Surrogate-model predictions

When R-3m copper gallium oxide (01-12)/P4/nmm lanthanum oxybromide (001) is calculated with surrogate r2SCAN+rVV10, the interface separation energy is 0.36 J/m².

We ran surrogate r2SCAN+rVV10 on F-43m NiMnSb(100) on Fd-3m Ge(110) (remark: this method failed a lab check: work of separation) and found that its interface separation energy is 2.52 J/m².